Values estimated by a neural network for real and hypothetical materials

Formula & Theory & Density [g/cc] \\
\hline
glassy As$_{15}$Se$_{25}$Si$_{40}$Te$_{20}$ & an ML model of a learned potential & 3.73 \\